ML estimates for known or invented materials

Q: What does ML-HSE06 give for PbAg2GeBr6 in R3?
A: The predicted smallest valence-to-conduction band separation at the same k-point is 3.25 eV.